Learned estimates of DFT results for real and hypothetical materials (not calculations)

We ran ML-PBEsol on the magnesium scandium titanium sulfide MgScTi3S3 in Pna21 and found that its room-temperature resistivity is 94 uOhm cm.
We ran ML-r2SCAN on intermetallic YPdZnIn in F-43m and found that its room-temperature resistivity is 27 uOhm cm.
We ran ML-r2SCAN on the zirconium ruthenium silicide ZrRuSi2 in P21/m and found that its room-temperature resistivity is 34 uOhm cm.
We ran ML-r2SCAN on Al3Rh in Pm-3n and found that its room-temperature resistivity is 43 uOhm cm.
When Y3BiS in Pnma is calculated with ML-r2SCAN, the room-temperature resistivity is 118 uOhm cm.
When the titanium tantalum carbide TiTa3C4 in Cmmm is calculated with ML-PBEsol, the room-temperature resistivity is 15 uOhm cm.
We ran ML-r2SCAN on the iron cobalt germanide Fe8Co2Ge in P-1 and found that its room-temperature resistivity is 14 uOhm cm.
We ran ML-PBEsol on Ti4Co3 in R-3m and found that its room-temperature resistivity is 32 uOhm cm.
When intermetallic ScMg5Cu6 in Cmmm is calculated with ML-r2SCAN, the room-temperature resistivity is 10 uOhm cm.
When intermetallic Mg2ZnAl3 in R-3m is calculated with ML-r2SCAN, the room-temperature resistivity is 8 uOhm cm.
When intermetallic Ba3Rh3In in Cmcm is calculated with ML-r2SCAN, the room-temperature resistivity is 94 uOhm cm.
We ran ML-r2SCAN on Sr3Ta3ZnN4 in P2/m and found that its room-temperature resistivity is 38 uOhm cm.
When the nickel palladium nitride NiPd3N in Pm-3m is calculated with ML-PBEsol, the room-temperature resistivity is 52 uOhm cm.
We ran ML-r2SCAN on Y2Bi2Ir3PdPt5 in Ibam and found that its room-temperature resistivity is 64 uOhm cm.
When ScZn3 in Pm-3m is calculated with ML-PBEsol with spin–orbit coupling, the room-temperature resistivity is 14 uOhm cm.
We ran ML-PBEsol with spin–orbit coupling on the vanadium ruthenium phosphide VRuP in P-62m and found that its room-temperature resistivity is 144 uOhm cm.
When intermetallic Er2Mg3Ru in P4/mmm is calculated with ML-r2SCAN, the room-temperature resistivity is 11 uOhm cm.
When Y2MnBBi in Cmm2 is calculated with ML-r2SCAN, the room-temperature resistivity is 93 uOhm cm.
We ran ML-r2SCAN on ThCu6 in P4/mmm and found that its room-temperature resistivity is 23 uOhm cm.
When intermetallic Sc3Mn2Fe4 in Imma is calculated with ML-r2SCAN, the room-temperature resistivity is 46 uOhm cm.
We ran ML-r2SCAN on Zr2PdGe in P21/m and found that its room-temperature resistivity is 55 uOhm cm.
When BaGaBi2As in C2/m is calculated with ML-r2SCAN, the room-temperature resistivity is 78 uOhm cm.
When intermetallic Ta5Rh4Pd in P4/mmm is calculated with ML-PBEsol with spin–orbit coupling, the room-temperature resistivity is 16 uOhm cm.
We ran ML-r2SCAN on Zr2B2N in R-3m and found that its room-temperature resistivity is 13 uOhm cm.